Within ML-r²SCAN, TiB₂ deposited on ZnSe (110) is found to have an interface energy per unit area of 1.95 J/m2.
CaO₄Sr [No. 123] was studied in ML-evGW0, where its estimated bandgap equals 6.43 eV.